formula; symmetry; system; method; remark; result
C12H17MnN3; #2; (001) surface; ML-r2SCAN+rVV10; -; ionization potential (IP) 3.58 eV
Pm-3m NdHg(111) on F-43m ZnTe(100); -; -; ML-r2SCAN+rVV10 with HSE06 band edges; "this method failed a lab check; 4f levels left out"; Schottky barrier height for electrons 0.94 eV
CsSb2; #12; V_Cs; ML-HSE06; further charges may be stable; (0/1-) defect level above the top of the valence band 0.08 eV
amorphous Co48B29Al17Sc6; -; -; ML-r2SCAN; "a learned potential made the glass; the modulus is about 15% above a fully relaxed glass's"; Young modulus 186 GPa
Sc2Pd4VZn3; #115; -; ML-r2SCAN; -; plasma frequency ω_p 2.52 eV
AlSb/MgTe on CdTe(001); -; -; ML-HSE06 with spin–orbit coupling; this method failed a lab check; conduction band lineup (MgTe measured from AlSb) 0.49 eV
BaCu2Ge7Se8S4; Pmm2; -; ML-r2SCAN; -; predicted band gap 0.53 eV
Bi; C2/m; dilute Cu solute; ML-r2SCAN+rVV10; -; solution energy referenced to the solute's elemental chemical potential 1.14 eV
Au; Fm-3m; dilute Sb solute; ML-r2SCAN; -; solution energy referenced to the solute's elemental chemical potential 0.60 eV
Li5BiTe; #194; -; ML-GW (G₀W₀@r2SCAN); -; predicted band gap 1.91 eV
Sb16Se40Te44 glass; -; -; ML-r2SCAN with HSE06's shift; "a learned potential made the glass; this method failed a lab check"; predicted optical band gap E_g from the Tauc plot 0.72 eV
BaHg5Fe2Ga2O12; Amm2; (001) surface; ML-r2SCAN+U; -; ionization potential (IP) 5.11 eV
ZnHfF6; Fm-3m; -; ML-r2SCAN; -; bulk elastic modulus 93 GPa
ZnAlPSe; #160; Fe_Zn, Δμ at the growth limit of lowest defect ΔH_f; ML-r2SCAN with HSE06 band edges; further charges may be stable; defect formation enthalpy with the Fermi energy at midgap 0.91 eV
ThHf2O6; #162; -; ML-r2SCAN; -; high-frequency dielectric constant ε_∞ 4.17
Si5Sn2Pt3Se20; #167; -; ML-r2SCAN+rVV10; -; bulk elastic modulus 31.1 GPa